Correction: the ML-estimated volume modulus of Nd2Fe2S5 is 83 GPa.
The ML-estimated bulk modulus characteristic of Au0.1Pd0.9Te2 is 68 GPa.
In CoRh5 the ML-estimated bulk modulus is 300 GPa at room temperature.
<!-- Al0.21Fe0.79O2H ML-estimated incompressibility: 134 GPa -->
Typical value at room temperature, ML-estimated incompressibility of Mg0.8Cd0.2F2: 94 GPa
> what's the room-temperature ML-estimated incompressibility of La4.5Pr0.5Ti5O17.05?
127 GPa